Machine-learning estimates, not calculations

compound & symmetry & case & functional & remark & result \\
\hline
4H-SiC & - & nearest-neighbor pair of a Ni atom at an interstitial site and a Si atom occupying a C site & ML-predicted HSE06 & - & pair binding energy (Si_C(0) + Ni_i(-1) → Si_C–Ni_i(-1)) 0.48 eV \\
silicon & - & Hf_Si-Sb_Si pair & ML-HSE06 & - & binding energy (positive if they attract) (Fermi level at the valence band's top) 0.11 eV \\
ZrO2 & P42/nmc & diffusing W interstitials in the +6 charge state, tetragonal & ML-estimated r2SCAN & - & activation energy for migration 2.92 eV \\
β-Si3N4 & P63/m & Al on Si's site next to interstitial O & surrogate HSE06 & - & binding energy (positive if they attract) (Al_Si(-1) + O_i(-2) → Al_Si–O_i(-3)) -0.82 eV \\
alpha-Al2O3 & R-3c & interstitial fluorine beside a Ni_Al substitution & ML-HSE06 & - & binding energy for E_F pinned at the conduction band's bottom -0.38 eV \\
zinc-blende GaP & - & Be in place of one Ga atom paired with a vacant P site & ML-HSE06 & shallow levels aren't counted & +2/0 ionization level above the VBM 0.48 eV \\
C-type Sc2O3 & - & Ag on Sc's site next to F on O's site & ML-predicted HSE06 & - & fixed-charge binding energy (q = -3) 0.56 eV \\
monoclinic Ga2O3 & - & Ba on Ga's site next to Fe on Ga's site & surrogate HSE06 & - & association energy for Ba_Ga(0) + Fe_Ga(0) → Ba_Ga–Fe_Ga(0) 0.42 eV \\
wurtzite ZnO & P63mc & 1NN complex of Al at a site normally held by Zn with an extra Cl atom between lattice sites & ML-predicted HSE06 & - & binding energy of the neutral pair -0.62 eV \\
rhombohedral LaAlO3 & - & Cr_i with charge +4 & surrogate HSE06 & - & activation energy for migration 2.29 eV \\
HfO2 & Pca21 & V_Hf vacancy beside tellurium on the oxygen site & ML-HSE06 & - & binding energy of the pair in charge state 0 5.99 eV \\
HfZrO4 & Pc & Be_Hf-Sr_Hf complex, an ordered alloy & ML-HSE06 & shallow levels aren't counted & energy of the 0/-1 transition below the conduction band bottom 4.23 eV \\
anatase TiO2 & I41/amd & one C atom in an interstitial position and F substituting for O on neighbouring sites & ML-predicted HSE06 & shallow levels aren't counted & transition level below conduction band (+1/0) 0.21 eV \\
α-quartz SiO2 & - & single C atom replacing O with the C_i defect as its nearest neighbour & surrogate HSE06 & shallow levels aren't counted & ε(0/-1) − E_V 5.88 eV \\
zinc-blende CdTe & - & Co_i-F_i complex & ML-HSE06 & - & charge-conserving binding energy for Co_i(+1) + F_i(-1) → Co_i–F_i(0) 0.5 eV \\
bulk 2H-MoS2 & - & one Cl atom in place of a host S atom as a nearest neighbour of Li on the Mo sublattice & surrogate HSE06 & - & binding energy (positive if they attract) (Cl_S(0) + Li_Mo(-2) → Cl_S–Li_Mo(-2)) 2.03 eV \\
c-BN & - & Cr interstitial in the first coordination shell of one W atom in place of a host B atom & ML-estimated HSE06 & - & binding energy for all-neutral constituents 2.59 eV \\
CaF2 & - & In in interstitial configuration carrying total charge +3, fluorite-type & ML-estimated r2SCAN & - & activation energy for migration 2.29 eV \\
c-In2O3 & - & nearest-neighbor pair of interstitial O and a Co interstitial & ML-estimated HSE06 & - & equilibrium binding energy at the host's own trapped hole's level -1.03 eV \\
AlN & - & substitutional Ga on the N sublattice diffusing with a N vacancy [-1], wurtzite & ML-estimated r2SCAN & - & migration barrier 4.66 eV \\
zinc-blende GaAs & - & interstitial Mn atom and a single Zr atom replacing Ga on neighbouring sites & estimated HSE06 & shallow levels aren't counted & charge transition level (+2/+1) below the conduction band minimum 0.78 eV \\
crystalline InGaZnO4, with Ga and Zn ordered in rows & - & complex of substitutional Zr on the Ga sublattice and an O atom at an interstitial site & ML-HSE06 & - & charge-conserving binding energy for Zr_Ga(+1) + O_i(0) → Zr_Ga–O_i(+1) 0.31 eV \\
rutile SnO2 & - & Cr(i), q = +1 & ML-predicted r2SCAN & - & activation energy for migration 0.44 eV \\
2H-WSe2 & - & complex of the O_Se substitutional defect and Ta on the W sublattice at nearest-neighbour separation & ML-estimated HSE06 & - & binding energy (positive if they attract) (between neutral defects) 0.34 eV \\
rutile GeO2 & - & nearest-neighbor pair of N on the O site and Ca replacing a Ge atom & estimated HSE06 & - & complex binding energy for total charge -1 0.34 eV \\
Y2O3 & Ia-3 & diffusing Cl interstitials in charge state -1, bixbyite & ML-predicted r2SCAN & - & migration enthalpy 1.58 eV \\
alpha-Ge & - & Pd_Ge-Se_Ge pair & ML-estimated HSE06 & - & binding energy associated with Pd_Ge(-2) + Se_Ge(+2) → Pd_Ge–Se_Ge(0) 1.64 eV \\
cubic CeO2 & - & Na interstitial directly beside P substituting for Ce & ML-estimated HSE06 & - & binding energy of the complex formed via P_Ce(-3) + Na_i(+1) → P_Ce–Na_i(-2) 1.14 eV \\
zinc-blende AlAs & - & W on the Al site paired with a Al vacancy carrying total charge 0 & ML-predicted r2SCAN & - & long-range migration barrier 2.18 eV \\
MgO & Fm-3m & complex of F at an interstitial site and a vacant O site at nearest-neighbour separation & ML-HSE06 & - & energy released by the reaction v_O(0) + F_i(-1) → v_O–F_i(-1) 0.75 eV \\
hafnon, HfSiO4 & - & N-on-O substitution and Zn on the Hf sublattice side by side & ML-predicted HSE06 & - & binding energy with pair and constituents neutral 2.93 eV \\
ZnTe & F-43m & Fe migration by the interstitial mechanism, zinc-blende, charge +2 & ML-predicted r2SCAN & - & migration barrier 0.59 eV \\